Q: What does ML-r2SCAN meta-GGA give for Ce3MgIr8 (space group Cmcm)?
A: The K is 204 GPa.

Task: estimate the ML-r2SCAN+rVV10 result for triclinic C7H20ClO2PSi2 (space group P-1, triclinic).
Answer: estimated dE_g^dir/d ln V -2.32 eV

Task: estimate the ML-r2SCAN shifted to the HSE06 gap result for monoclinic Tl2CuSbO4 (space group P21/c, monoclinic).
Answer: estimated offset of the absorption onset above the band gap 0.266 eV

Task: estimate the ML-r2SCAN meta-GGA result for tetragonal MgGa6 (space group P4/mmm, tetragonal).
Answer: absorptive part ε2 of the complex permittivity for 633 nm light 39.0